Bi2(SiO3)2(SiO4) (#15) by ML-HSE06 hybrid DFT → formation energy -2.04 eV/atom
Sr24Ti7GeO40 (#119), (310) facet by ML-r2SCAN meta-GGA → ionization energy 3.79 eV
K2Ba(SO4)2 (#20) by ML-HSE06 hybrid DFT → predicted band gap 7.49 eV
MnS3 (I4/mmm) by ML-r2SCAN meta-GGA → plasma frequency 2.77 eV
KUS3 (#221), at T = 300 K by ML-r²SCAN+rVV10 → isotopically pure lattice thermal conductivity 2.74 W/(m K)
bismuth vanadate (#141), Sn at the Bi position, growth conditions most conducive to defect formation by ML-r²SCAN with HSE06 band edges (remark: further charges may be stable) → formation energy with Fermi level in mid gap 1.12 eV
Sc3FeSiB7C6 (#115) by ML-r²SCAN, quasi-harmonic to first order → mean linear thermal expansion at 300 K by r2SCAN 5.4 10⁻⁶/K
V5FeTeSe9 (P-62m) by ML-TASK → predicted band gap 0.00 eV